Approximate values from a learned model for real and hypothetical materials (not calculations).

With ML-r2SCAN meta-GGA, we obtain for Cr4O2S3 in No. 12 a formation energy of -1.35 eV atom⁻¹.